# Values estimated by a neural network for materials that may not exist (not first-principles results)

Crystal & Theory & Remark & Result \\
\hline
cadmium selenide/cadmium telluride heterojunction (substrate: CdTe(001)) & ML-HSE06 + SOC & this method failed a lab check & band offset VBM(CdSe) − VBM(CdTe) -0.42 eV \\
GaAs/AlAs0.8125Sb0.1875 on GaAs0.9375P0.0625(110) & ML-HSE06 + SOC & this method failed a lab check & band offset VBM(GaAs) − VBM(AlAs0.8125Sb0.1875) 0.15 eV \\
In0.125Al0.875As0.9375P0.0625/ZnSTe (56.25% Te) heterojunction (substrate: GaAs(001)) & ML-HSE06 + SOC & this method failed a lab check & band offset VBM(In0.125Al0.875As0.9375P0.0625) − VBM(ZnS0.4375Te0.5625) -0.13 eV \\
GaAs/Zn0.125Cd0.875S0.625Se0.375 on In0.5625Al0.4375P(001) & ML-HSE06 + SOC & this method failed a lab check & band offset VBM(GaAs) − VBM(Zn0.125Cd0.875S0.625Se0.375) 1.06 eV \\
In0.6875Ga0.3125As0.8125Sb0.1875/Al0.75Ga0.25Sb on GaSb(110) & ML-HSE06 + SOC & this method failed a lab check & band offset VBM(In0.6875Ga0.3125As0.8125Sb0.1875) − VBM(Al0.75Ga0.25Sb) -0.11 eV \\
ZnSe0.5625Te0.4375/In0.3125Al0.6875As0.4375P0.5625 on In0.6875Ga0.3125As(001) & ML-HSE06 + SOC & this method failed a lab check & band offset VBM(ZnSe0.5625Te0.4375) − VBM(In0.3125Al0.6875As0.4375P0.5625) -0.02 eV \\
In0.125Al0.375Ga0.5N/In0.125Al0.25Ga0.625N heterojunction (substrate: GaN(0001)) & ML-HSE06 + SOC & this method failed a lab check & band offset VBM(In0.125Al0.375Ga0.5N) − VBM(In0.125Al0.25Ga0.625N) -0.09 eV \\
In0.6875Ga0.3125As/In0.1875Al0.8125As0.4375Sb0.5625 on InP0.75Sb0.25(001) & ML-HSE06 + SOC & this method failed a lab check & band offset VBM(In0.6875Ga0.3125As) − VBM(In0.1875Al0.8125As0.4375Sb0.5625) 0.00 eV \\
AlGaAs (12.5% Al)/GaAsP (87.5% P) heterojunction (substrate: AlP(001)) & ML-HSE06 + SOC & this method failed a lab check & band offset VBM(Al0.125Ga0.875As) − VBM(GaAs0.125P0.875) 0.53 eV \\
ZnO/Mg0.25Zn0.75O on GaN(10−10) & ML-HSE06 + SOC & this method failed a lab check & band offset VBM(ZnO) − VBM(Mg0.25Zn0.75O) 0.22 eV \\
MgSTe (37.5% Te)/In0.375Al0.625As0.75P0.25 heterojunction (substrate: InP(001)) & ML-HSE06 + SOC & this method failed a lab check & band offset VBM(MgS0.625Te0.375) − VBM(In0.375Al0.625As0.75P0.25) -0.66 eV \\
ZnSe/In0.6875Al0.125Ga0.1875As0.3125P0.6875 on Ge(001) & ML-HSE06 + SOC & this method failed a lab check & band offset VBM(ZnSe) − VBM(In0.6875Al0.125Ga0.1875As0.3125P0.6875) -0.63 eV \\
InGaAs (43.75% In)/gallium antimonide heterojunction (substrate: In0.375Ga0.625As(001)) & ML-HSE06 + SOC & this method failed a lab check & band offset VBM(In0.4375Ga0.5625As) − VBM(GaSb) -0.89 eV \\
In0.0625Al0.9375As0.875Sb0.125/In0.125Ga0.875As on GaAs(110) & ML-HSE06 + SOC & this method failed a lab check & band offset VBM(In0.0625Al0.9375As0.875Sb0.125) − VBM(In0.125Ga0.875As) -0.28 eV \\
CdZnO (25% Cd)/MgZnO (25% Mg) heterojunction (substrate: Cd0.125Zn0.875O(10−10)) & ML-HSE06 + SOC & this method failed a lab check & band offset VBM(Cd0.25Zn0.75O) − VBM(Mg0.25Zn0.75O) 0.24 eV \\
In0.25Al0.625Ga0.125Sb0.25P0.75/Al0.1875Ga0.8125Sb on InP(001) & ML-HSE06 + SOC & this method failed a lab check & band offset VBM(In0.25Al0.625Ga0.125Sb0.25P0.75) − VBM(Al0.1875Ga0.8125Sb) -0.97 eV \\
GaPSb (75% Sb)/cadmium selenide heterojunction (substrate: InAs(110)) & ML-HSE06 + SOC & this method failed a lab check & band offset VBM(GaP0.25Sb0.75) − VBM(CdSe) 1.37 eV \\
CdSSe (37.5% Se)/ZnCdTe (50% Zn) heterojunction (substrate: GaSb(001)) & ML-HSE06 + SOC & this method failed a lab check & band offset VBM(CdS0.625Se0.375) − VBM(Zn0.5Cd0.5Te) -1.08 eV \\
cadmium sulfide/In0.125Al0.875As0.6875Sb0.3125 heterojunction (substrate: GaAs0.5625Sb0.4375(001)) & ML-HSE06 + SOC & this method failed a lab check & band offset VBM(CdS) − VBM(In0.125Al0.875As0.6875Sb0.3125) -1.47 eV \\
In0.9375Ga0.0625As/Hg0.375Zn0.125Cd0.5S0.5Se0.5 on In0.25Al0.75As(110) & ML-HSE06 + SOC & this method failed a lab check & band offset VBM(In0.9375Ga0.0625As) − VBM(Hg0.375Zn0.125Cd0.5S0.5Se0.5) 0.89 eV \\
In0.5625Al0.1875Ga0.25As/zinc selenide heterojunction (substrate: InP(001)) & ML-HSE06 + SOC & this method failed a lab check & band offset VBM(In0.5625Al0.1875Ga0.25As) − VBM(ZnSe) 0.63 eV \\
GaAsP (75% P)/InAlP (56.25% In) heterojunction (substrate: GaP(110)) & ML-HSE06 + SOC & this method failed a lab check & band offset VBM(GaAs0.25P0.75) − VBM(In0.5625Al0.4375P) 0.14 eV \\
In0.8125Al0.125Ga0.0625As/GaAsSb (50% Sb) heterojunction (substrate: GaSb(001)) & ML-HSE06 + SOC & this method failed a lab check & band offset VBM(In0.8125Al0.125Ga0.0625As) − VBM(GaAs0.5Sb0.5) -0.46 eV \\
InGaN (18.75% In)/Mg0.125Cd0.1875Zn0.6875O heterojunction (substrate: GaN(10−10)) & ML-HSE06 + SOC & this method failed a lab check & band offset VBM(In0.1875Ga0.8125N) − VBM(Mg0.125Cd0.1875Zn0.6875O) 0.14 eV \\
In0.1875Al0.5625Ga0.25Sb/InGaAs (93.75% In) heterojunction (substrate: GaSb(001)) & ML-HSE06 + SOC & this method failed a lab check & band offset VBM(In0.1875Al0.5625Ga0.25Sb) − VBM(In0.9375Ga0.0625As) 0.42 eV \\
ZnMgSe (81.25% Zn)/InAlAs (18.75% In) heterojunction (substrate: GaAs(001)) & ML-HSE06 + SOC & this method failed a lab check & band offset VBM(Zn0.8125Mg0.1875Se) − VBM(In0.1875Al0.8125As) -0.76 eV \\
InP/In0.8125Al0.1875As0.125P0.875 on InP(110) & ML-HSE06 + SOC & this method failed a lab check & band offset VBM(InP) − VBM(In0.8125Al0.1875As0.125P0.875) 0.00 eV \\
In0.5625Ga0.4375P/Al0.125Ga0.875As on GaAs(001) & ML-HSE06 + SOC & this method failed a lab check & band offset VBM(In0.5625Ga0.4375P) − VBM(Al0.125Ga0.875As) -0.38 eV \\
indium phosphide/GeSn (12.5% Sn) heterojunction (substrate: GaAs(001)) & ML-HSE06 + SOC & this method failed a lab check & band offset VBM(InP) − VBM(Ge0.875Sn0.125) -1.07 eV \\
In0.375Al0.3125Ga0.3125As/Al0.625Ga0.375As0.4375Sb0.5625 heterojunction (substrate: Ge(110)) & ML-HSE06 + SOC & this method failed a lab check & band offset VBM(In0.375Al0.3125Ga0.3125As) − VBM(Al0.625Ga0.375As0.4375Sb0.5625) -0.48 eV \\
In0.75Ga0.25As0.6875P0.3125/indium phosphide heterojunction (substrate: InP(110)) & ML-HSE06 + SOC & this method failed a lab check & band offset VBM(In0.75Ga0.25As0.6875P0.3125) − VBM(InP) 0.37 eV \\
InGaAs (68.75% In)/InAlAs (81.25% In) heterojunction (substrate: CdSe(001)) & ML-HSE06 + SOC & this method failed a lab check & band offset VBM(In0.6875Ga0.3125As) − VBM(In0.8125Al0.1875As) 0.15 eV \\